Pt3Sn(111) on V2C(111) (ζ-Fe2N structure); ML-r²SCAN+rVV10 (remark: this method failed a lab check); work of separation W<sub>sep</sub> 3.63 J m-2